| Formula | Method | Remark | Formation energy per atom (E_form) [eV/atom] |
|---|---|---|---|
| amorphous B71Si24Sr5 oxide | ML-r²SCAN+rVV10 | a learned potential made the glass | -2.69 |
| amorphous Zr0.69Hf0.31OxNy (N/(N+O) = 0.34) | ML-r²SCAN+rVV10 | a learned potential made the glass | -2.96 |
| amorphous TeO2-SiO2-La2O3 (27.1 mol% SiO2 and 4.2 mol% La2O3, balance TeO2) | ML-r²SCAN+rVV10 | a learned potential made the glass | -1.76 |
| amorphous SiO2-B2O3-P2O5-ZnO (25.5 mol% B2O3, 7.8 mol% ZnO and 5.2 mol% P2O5, balance SiO2) | ML-r²SCAN+rVV10 | a learned potential made the glass | -2.68 |
| amorphous Hf54Mg32Sr14 oxynitride with 6% N | ML-r²SCAN+rVV10 | a learned potential made the glass | -3.34 |
| amorphous Si0.5Al0.39Zr0.11OxNy (N/(N+O) = 0.62) | ML-r²SCAN+rVV10 | a learned potential made the glass | -1.91 |
| amorphous Si33Hf33Zr23Mg11 oxide | ML-r²SCAN+rVV10 | a learned potential made the glass | -3.37 |
| amorphous Te39Se32Ge29 | ML-r²SCAN+rVV10 | a learned potential made the glass | -0.05 |
| amorphous Se74Ga16Ge10 | ML-r²SCAN+rVV10 | a learned potential made the glass | -0.26 |
| amorphous Ge26Se21Te36S17 | ML-r²SCAN+rVV10 | a learned potential made the glass | -0.10 |
| amorphous La2O3-HfO2-TiO2-Y2O3 (29.3 mol% La2O3, 20 mol% TiO2 and 4 mol% Y2O3, balance HfO2) | ML-r²SCAN+rVV10 | a learned potential made the glass | -3.72 |
| amorphous Sc56Al23Fe21 oxide | ML-r²SCAN+rVV10 | a learned potential made the glass | -3.35 |
| amorphous Hf63Ge19Si18 oxide | ML-r²SCAN+rVV10 | a learned potential made the glass | -3.18 |
| amorphous GeO2-SnO2-Ga2O3 (35.7 mol% SnO2 and 2 mol% Ga2O3, balance GeO2) | ML-r²SCAN+rVV10 | a learned potential made the glass | -1.68 |
| amorphous Al65La21B14 oxynitride with 40% N | ML-r²SCAN+rVV10 | a learned potential made the glass | -2.46 |
| amorphous Mo0.25B0.75 (density 2.853 g/cm³) | ML-r²SCAN+rVV10 | a learned potential made the glass | 0.16 |
| amorphous As40Se39Ag21 | ML-r²SCAN+rVV10 | a learned potential made the glass | 0.01 |
| amorphous Ti70Sb26Al4 oxide | ML-r²SCAN+rVV10 | a learned potential made the glass | -2.83 |
| amorphous Sr0.54Al0.22Hf0.17B0.07OxNy (N/(N+O) = 0.28) | ML-r²SCAN+rVV10 | a learned potential made the glass | -2.69 |
| amorphous Hf0.79Sr0.14Y0.07OxNy (N/(N+O) = 0.19) | ML-r²SCAN+rVV10 | a learned potential made the glass | -3.30 |
| amorphous Bi29Se42In29 | ML-r²SCAN+rVV10 | a learned potential made the glass | -0.35 |
| amorphous Ge30Se40Bi30 | ML-r²SCAN+rVV10 | a learned potential made the glass | -0.14 |
| amorphous ZnO-WO3-SiO2 (24 mol% WO3 and 22 mol% SiO2, balance ZnO) | ML-r²SCAN+rVV10 | a learned potential made the glass | -2.16 |
| amorphous Ga2O3/ZnO-doped GeO2 (4.7 mol% Ga2O3 and 3.1 mol% ZnO) | ML-r²SCAN+rVV10 | a learned potential made the glass | -1.71 |
| amorphous Se45Te31Ge24 | ML-r²SCAN+rVV10 | a learned potential made the glass | -0.08 |
| amorphous Ta42Ni36Ti11Hf11 oxide | ML-r²SCAN+rVV10 | a learned potential made the glass | -2.83 |
| amorphous Ta71La29 oxide | ML-r²SCAN+rVV10 | a learned potential made the glass | -3.27 |
| amorphous Co58B32Si10 | ML-r²SCAN | a learned potential made the glass | -0.09 |
| amorphous Si17Sb63Se20 | ML-r²SCAN+rVV10 | a learned potential made the glass | 0.02 |
| amorphous La83Y17 oxynitride with 70% N | ML-r²SCAN+rVV10 | a learned potential made the glass | -2.10 |
| amorphous Nb2O5/Al2O3-doped HfO2 (5.5 mol% Nb2O5 and 3.8 mol% Al2O3) | ML-r²SCAN+rVV10 | a learned potential made the glass | -3.61 |
| amorphous Ba0.75Ta0.25OxNy (N/(N+O) = 0.48) | ML-r²SCAN+rVV10 | a learned potential made the glass | -2.16 |